Estimates, from a fitted model

# ML-estimated heat conductivity [W/(m K)]
RbAlGeO3.6S0.4 [P63] = 1.95
GdNiSb = 2.54
Dy2Er2Lu2Ge6O21 = 3.09
GeH3I = 2.06
Li3SmSb2 = 2.20
Cs3Pt2S4 = 1.26
Zn0.8Be0.2Se = 5.0
Al4Cd4Bi = 16.0
B2Se0.2O2.8 = 6.6
Cd0.97Zn0.03F2 = 3.30
K2Hg3Cl8 = 0.438
Ba1.82Ce0.001F1.18 = 3.82
BaCuS2 = 1.09
Ni0.02WAu1.98 = 21.2
H5Mg2N3 = 10.3
Tl0.9Cs0.1AgSe = 0.214
Sr9Cd6Ga6P16 = 1.69
Ga0.2W0.8 = 24.8
Sc2Hf2O7 = 2.21
Tb0.08Gd0.92TiO3 = 3.40
Cd3Fe2Sc6Se20Sn3 = 1.06
Mg3CdSnP4 = 1.84
Y6ZnTe10 = 1.11
GeHg = 19.3
SrMnS3 = 1.22
GaGe2HO6 = 5.4
CaHfCl6 = 1.60
CsK5Te3 = 1.29
LaFe4Si12 = 7.0
In0.9Bi0.1 = 22.1
Hf3NiSe6 = 1.33